Surrogate-model predictions

1. Au(111) (Fm$\bar{3}$m)/BN(111)B (F$\bar{4}$3m) interface: estimated r²SCAN+rVV10 (remark: this method failed a lab check: work of separation) work of separation 1.5 J/m2